ML estimates for possibly hypothetical materials

Crystal  Space group  Method  Remark  ω_max(Γ) [cm⁻¹]
triclinic Ge₇N₈Nb₈O₂₄Ti  P1, No. 1  ML-HSE06  without LO-TO splitting  984
trigonal F₂N₂SiSr₂  P3̄m1, No. 164  ML-r2SCAN  without LO-TO splitting  917
PdPtSe2  Pmmm  ML-r2SCAN  without LO-TO splitting  286
HgMoO4  P2/c  ML-r2SCAN  without LO-TO splitting  891
triclinic Ni₇PdSi₈  P1̄, No. 2  ML-r2SCAN  without LO-TO splitting  418
rhombohedral O₉Ra₃Y₄  R32, No. 155  ML-r2SCAN+U  without LO-TO splitting  657
tetragonal LiNdO₄Ti  P4/nmm, No. 129  ML-r2SCAN  without LO-TO splitting  854
triclinic CoO₁₀Pb₃Pu₂Zr  P1, No. 1  ML-r2SCAN  without LO-TO splitting  665
tetragonal CaNiO₂  P4/m, No. 83  ML-HSE06  without LO-TO splitting  594
orthorhombic BeGeN₆SiSr₄  Fddd, No. 70  ML-r2SCAN  without LO-TO splitting  939
tetragonal BaCl₂O₂Pb₂  P4/mbm, No. 127  ML-r2SCAN  without LO-TO splitting  495
MgAl3As3Te  Pmn21  ML-r2SCAN  without LO-TO splitting  379
MgInO(BO3)  Pnma  ML-r2SCAN  without LO-TO splitting  1365
rhombohedral BO₃Y  R32, No. 155  ML-HSE06  without LO-TO splitting  1287
trigonal La₁₄O₄₅Ti₁₂  P3̄, No. 147  ML-r2SCANh  without LO-TO splitting  814
CaTiO3  Pnma  ML-r2SCAN  without LO-TO splitting  819
Ba2CaPd3O6  Fmmm  ML-r2SCAN  without LO-TO splitting  607
InSiSe3  P-31m  ML-r2SCAN+rVV10  without LO-TO splitting  536
hexagonal BaGa₂O₄  P6₃, No. 173  ML-r2SCAN  without LO-TO splitting  806
triclinic Cs₄Fe₂Se₅  P1̄, No. 2  ML-r2SCAN+rVV10  without LO-TO splitting  294
Ga3B2Sb3S3  Pmm2  ML-r2SCAN  without LO-TO splitting  754
Mg2GaNbO6  C2/m  ML-r2SCAN  without LO-TO splitting  803
tetragonal Al₂Te₅  I4/m, No. 87  ML-r2SCAN+rVV10  without LO-TO splitting  355
tetragonal KLaNaO₅Ta  P4/nmm, No. 129  ML-r2SCAN  without LO-TO splitting  822
CaTeO4  P2/c  ML-r2SCAN  without LO-TO splitting  793
Cu3(SeO3)2(OH)2  P21/c  ML-r2SCAN  without LO-TO splitting  3344
orthorhombic Cs₂MnSe₂  Ibam, No. 72  ML-r2SCAN+rVV10  without LO-TO splitting  224
C6H7ClN4O2  C2/c  ML-HSE06  without LO-TO splitting  3319
monoclinic Bi₄CuMn  C2, No. 5  ML-HSEsol  without LO-TO splitting  186
rhombohedral Li₁₆N₈Nb₂O  R3̄, No. 148  ML-r2SCAN  without LO-TO splitting  824
orthorhombic CoFeSe₂  Aem2, No. 39  ML-r2SCAN+rVV10  without LO-TO splitting  281
monoclinic CsF₁₂Fe₃Na₂  P2₁/c, No. 14  ML-r2SCAN+U  without LO-TO splitting  604